Ba6SbN3 [P21/m]
functional: ML-r2SCAN+rVV10
hole effective mass mp*: 0.83 m_0

Au3Na4K2Fr3S6 [P2_1, no. 4]
functional: ML-r2SCAN+rVV10
hole effective mass mp*: 4.5 m_0